HfLi₂Te₃ in C2/m, Liᵢ, at the chemical potential limit most favorable to the defect / ML-r2SCAN with HSE06 band edges (remark: further charges may be stable) / energy of formation for net charge 0 with the electron chemical potential at the VBM: 0.51 eV